A fitted model's guesses for possibly hypothetical materials (not first-principles results)

| compound | symmetry | system | method | remark | result |
|---|---|---|---|---|---|
| P63/mmc MnBi(10-10) on Fm-3m LaP(100) | - | - | ML-r²SCAN+rVV10 | this method failed a lab check | work of separation 0.70 J/m² |
| orthorhombic NaP3Pt5 | Cmcm | - | ML-r²SCAN | - | bulk modulus 163 GPa |
| a-Ho0.7Pr0.3O1.5 on a GaN substrate | - | - | ML-r²SCAN with hybrid band edges | a learned potential made the glass; this method failed a lab check; 4f levels left out | electron barrier 1.37 eV |
| rhombohedral K3La3NpS8 | R-3m | - | ML-r²SCAN+rVV10 | - | electron effective mass 5.9 electron masses |
| Tl4RhRu3O14 | R-3m | - | ML-r²SCAN | - | bulk modulus 173 GPa |
| HfMo2 on top of AlSb (110) | - | - | ML-r²SCAN | - | interface energy 0.71 J/m² |
| orthorhombic B6HfTa4 | Cmmm | - | ML-r²SCAN | - | formation energy -0.90 eV per atom |
| orthorhombic N5NbSr2W | Cmc21 | absolute temperature 300 K | ML-r²SCAN | - | isotopically pure lattice thermal conductivity 4.3 W/(m K) |